Machine-learning estimates, not calculations

* CuAu-type InGaAs$_{2}$, Be replacing In next to Ta replacing Ga, chemically ordered alloy: ML-HSE06 E$_{b}$ (Be$_\text{In}$′ + Ta$_\text{Ga}^{•}$ ⇌ (Be$_\text{In}$-Ta$_\text{Ga}$)$^{×}$, > 0 is attractive) 0.35 eV